Estimated by a model fitted to DFT

B20 PdGa(100)/tetragonal TaAs(001) / surrogate r2SCAN+rVV10 / interfacial work of separation: 3.9 J/m²
body-centered tetragonal In(001)/tetragonal TaO₂(101) / surrogate r2SCAN+rVV10 / interfacial work of separation: 1.1 J/m²
hexagonal V₂AlC(0001)/cubic ZrB₁₂(111) / surrogate r2SCAN+rVV10 / interfacial work of separation: 7.7 J/m²
tetragonal CoGa₃(100)/fcc Cu(111) / surrogate r2SCAN+rVV10 / interfacial work of separation: 2.6 J/m²
Fd-3m LaNi2(111) on P63/mmc GaS(0001) / surrogate r2SCAN+rVV10 (remark: this method failed a lab check: work of separation) / interfacial work of separation: 0.9 J/m²
Zr(0001) on Ta₂C(011̄1) / surrogate r2SCAN+rVV10 (remark: this method has passed no lab check, and failed one on pairs that react) / interfacial work of separation: 4.2 J/m²
tetragonal PbTiO₃(100)/wurtz-kesterite Ag₂ZnSiS₄(010) / surrogate r2SCAN+rVV10 / interfacial work of separation: 0.6 J/m²
Pm-3m TmAu(111) on P63/mmc AuSn(10-10) / surrogate r2SCAN+rVV10 / interfacial work of separation: 2.3 J/m²
orthorhombic TiSi(210)/monoclinic NbSb₂(101̄) / surrogate r2SCAN+rVV10 / interfacial work of separation: 1.4 J/m²
TiO₂(100) (P4₂/mnm)/monoclinic SrAl₄O₇(100) / surrogate r2SCAN+rVV10 / interfacial work of separation: 0.7 J/m²
tetragonal Nb₄O₅(101)/tetragonal TaAs(001) / surrogate r2SCAN+rVV10 / interfacial work of separation: 3.1 J/m²
Pm-3m LaSn3(110) on P21/m Nb2Se3(10-1) / surrogate r2SCAN+rVV10 / interfacial work of separation: 1 J/m²